# Properties predicted by machine learning for real and hypothetical materials (not first-principles results)

Task: estimate the ML-r2SCAN, against HSE06's band edges result for interstitial Ni in TiO2 (Pbca).
Answer: depth of the defect's deepest level from the nearer band edge 1.00 eV

Task: estimate the ML-r2SCAN, against HSE06's band edges result for substitutional boron on the silicon site in Ge₂SiN₄ (No. 148).
Answer: depth of the defect's deepest level from the nearer band edge 1.15 eV

Q: What does ML-r2SCAN, against HSE06's band edges give for hydrogen at an interstitial site in Ge₅O₆ (No. 216)?
A: The depth of the defect's deepest level from the nearer band edge is 1.40 eV.

Q: What does ML-r2SCAN+rVV10, against HSE06's band edges give for chlorine at an interstitial site in SiS (silicon(II) sulfide) (No. 63)?
A: The depth of the defect's deepest level from the nearer band edge is 0.209 eV.

Q: What does ML-r2SCAN, against HSE06's band edges give for substitutional lithium on the magnesium site in CdMgGe₂P₄ (No. 82)?
A: The depth of the defect's deepest level from the nearer band edge is 0.208 eV.

Task: estimate the ML-r2SCAN, against HSE06's band edges result for hydrogen at an interstitial site in Ta₂TiO₇ (No. 15).
Answer: depth of the defect's deepest level from the nearer band edge 0.411 eV

Q: What does ML-r2SCAN, against HSE06's band edges give for substitutional chromium on the aluminum site in ordered In₀.₂₅Al₀.₇₅P (No. 215)?
A: The depth of the defect's deepest level from the nearer band edge is 0.96 eV.

Task: estimate the ML-r2SCAN+rVV10, against HSE06's band edges result for Mn on Mg's site in MgTe (F-43m).
Answer: depth of the defect's deepest level from the nearer band edge 0.70 eV

Task: estimate the ML-r2SCAN, against HSE06's band edges result for germanium at an interstitial site in ZnBeSi₂P₄ (No. 82).
Answer: depth of the defect's deepest level from the nearer band edge 0.76 eV

Task: estimate the ML-r2SCAN+rVV10, against HSE06's band edges result for substitutional silver on the magnesium site in ordered Mg₀.₅Zn₀.₅S (No. 31).
Answer: depth of the defect's deepest level from the nearer band edge 1.38 eV

Q: What does ML-r2SCAN, against HSE06's band edges give for substitutional copper on the silver site in CdAg₂SiS₄ (No. 31)?
A: The depth of the defect's deepest level from the nearer band edge is 0.378 eV.

Q: What does ML-r2SCAN, against HSE06's band edges give for hydrogen at an interstitial site in YNbO₄ (yttrium orthoniobate) (No. 15)?
A: The depth of the defect's deepest level from the nearer band edge is 1.26 eV.

Task: estimate the ML-r2SCAN+rVV10, against HSE06's band edges result for substitutional aluminum on the germanium site in ordered GeSe₀.₂₅S₀.₇₅ (No. 2).
Answer: depth of the defect's deepest level from the nearer band edge 0.63 eV

Task: estimate the ML-r2SCAN+rVV10, against HSE06's band edges result for boron at an interstitial site in GdSeBr (No. 59).
Answer: depth of the defect's deepest level from the nearer band edge 1.48 eV

Task: estimate the ML-r2SCAN, against HSE06's band edges result for hydrogen at an interstitial site in Hf₂ON₂ (No. 1).
Answer: depth of the defect's deepest level from the nearer band edge 0.74 eV

Q: What does ML-r2SCAN, against HSE06's band edges give for substitutional magnesium on the aluminum site in ordered Ga₀.₁₂₅Al₀.₈₇₅N (No. 8)?
A: The depth of the defect's deepest level from the nearer band edge is 0.92 eV.

Task: estimate the ML-r2SCAN, against HSE06's band edges result for substitutional rubidium on the strontium site in Ru₂SrO₄ (No. 11).
Answer: depth of the defect's deepest level from the nearer band edge 0.440 eV

Task: estimate the ML-r2SCAN, against HSE06's band edges result for nitrogen at an interstitial site in AgYSrSe₃ (No. 63).
Answer: depth of the defect's deepest level from the nearer band edge 0.77 eV

Task: estimate the ML-r2SCAN, against HSE06's band edges result for P on O's site in Li4MgZn2O5 (P-1).
Answer: depth of the defect's deepest level from the nearer band edge 2.11 eV

Task: estimate the ML-r2SCAN, against HSE06's band edges result for interstitial Be in BiTaO4 (C2/c).
Answer: depth of the defect's deepest level from the nearer band edge 0.72 eV

Q: What does ML-r2SCAN, against HSE06's band edges give for substitutional cobalt on the indium site in ordered In₀.₂₅Al₀.₇₅As (No. 215)?
A: The depth of the defect's deepest level from the nearer band edge is 0.51 eV.

Task: estimate the ML-r2SCAN, against HSE06's band edges result for interstitial Al in CdMgSi2P4 (I-4).
Answer: depth of the defect's deepest level from the nearer band edge 0.73 eV

Q: What does ML-r2SCAN, against HSE06's band edges give for copper at an interstitial site in MgCN₂ (magnesium carbodiimide) (No. 122)?
A: The depth of the defect's deepest level from the nearer band edge is 1.37 eV.

Task: estimate the ML-r2SCAN, against HSE06's band edges result for substitutional nitrogen on the oxygen site in ZrBa₂O₄ (No. 139).
Answer: depth of the defect's deepest level from the nearer band edge 2.00 eV

Q: What does ML-r2SCAN, against HSE06's band edges give for selenium at an interstitial site in antifluorite magnesium methanide?
A: The depth of the defect's deepest level from the nearer band edge is 0.388 eV.

Q: What does ML-r2SCAN, against HSE06's band edges give for substitutional sodium on the zinc site in Zn₃Cs₂Se₄ (No. 72)?
A: The depth of the defect's deepest level from the nearer band edge is 0.71 eV.

Task: estimate the ML-r2SCAN, against HSE06's band edges result for substitutional boron on the germanium site in ordered Ge₀.₁₈₇₅Si₀.₈₁₂₅ (No. 1).
Answer: depth of the defect's deepest level from the nearer band edge 0.126 eV

Task: estimate the ML-r2SCAN, against HSE06's band edges result for boron at an interstitial site in β-dibarium titanate.
Answer: depth of the defect's deepest level from the nearer band edge 2.21 eV

Task: estimate the ML-r2SCAN+rVV10, against HSE06's band edges result for substitutional tellurium on the iodine site in AlAgI₄ (No. 112).
Answer: depth of the defect's deepest level from the nearer band edge 1.63 eV

Task: estimate the ML-r2SCAN, against HSE06's band edges result for substitutional hafnium on the tantalum site in ScTaO₄ (scandium orthotantalate) (No. 13).
Answer: depth of the defect's deepest level from the nearer band edge 1.00 eV

Task: estimate the ML-r2SCAN, against HSE06's band edges result for substitutional boron on the phosphorus site in CdP₂ (cadmium diphosphide) (No. 96).
Answer: depth of the defect's deepest level from the nearer band edge 0.90 eV

Task: estimate the ML-r2SCAN, against HSE06's band edges result for Hf on Ta's site in La3TaO7 (Cmcm).
Answer: depth of the defect's deepest level from the nearer band edge 0.81 eV